Crystal	Space group	System	Theory	Remark	Result
K3SmB2O6	P-1	-	ML-r2SCAN	-	electron effective mass m* 0.59 m₀
amorphous Mo76Ta24	-	-	ML-r2SCAN	a learned potential made the glass; the modulus is about 15% above a fully relaxed glass's	Young's modulus (Y) 161 GPa
RuAl(110)–ZnO(11−20) (wurtzite type) interface	-	-	ML-r2SCAN+rVV10	this method failed a lab check	ideal work of separation (W_sep) 1.82 J/m^2
KY2PS2(0001)	P-3m1, No. 164	-	ML-r2SCAN	-	E_vac − E_VBM 1.42 eV
FrRbPF5	P212121, No. 19	-	ML-r2SCAN	-	electron effective mass m* 1.59 m₀
MgIn/SiGe(110) metal-semiconductor junction	-	-	ML-r2SCAN	-	interfacial energy 0.60 J/m^2
4H-SiC covered by a-Sn0.8Ca0.2O1.8	-	-	ML-r2SCAN with hybrid band edges	a learned potential made the glass; this method failed a lab check	conduction band offset (CBO, barrier for electrons) -1.77 eV
stannic oxide	P42/mnm, No. 136	Co_{i}	an ML model of the study of a defect (r2SCAN, against HSE06's band edges)	further charges may be stable	defect formation energy at mid-gap under the most favorable growth conditions -0.35 eV
Sb	R-3m	dilute Co solute	ML-r2SCAN+rVV10	-	heat of solution with respect to the pure elemental solute 1.56 eV
bilayer In2S3	-	-	ML-r2SCAN+rVV10	this method failed a lab check	interfacial work of separation 0.311 J/m^2
Na2ZnSnS4	I-42m, No. 121	S_{i}	an ML model of the study of a defect (r2SCAN, against HSE06's band edges)	further charges may be stable	defect formation energy at mid-gap under the most favorable growth conditions 1.10 eV
Gd3GaS6	Pnna, No. 52	-	ML-r2SCAN	-	average linear thermal expansion coefficient at 300 K 10.6 ×10⁻⁶ K⁻¹
Ca2PN3	Cmce, No. 64	-	ML-r2SCAN	-	predicted VBM–CBM gap 3.04 eV
Ti2AlC on ZnO(10-10)	-	-	ML-r2SCAN with HSE06 band edges	this method failed a lab check	Ec − EF at the interface -0.23 eV
Ca4ZnCd2P2Se4	P4/nmm, No. 129	-	ML-r2SCAN	-	high-frequency dielectric constant ε∞ (r2SCAN) 7.11
TlTbTe2	R-3m, No. 166	-	ML-r2SCAN+rVV10	without LO-TO splitting	highest Γ-point phonon frequency 140 cm⁻¹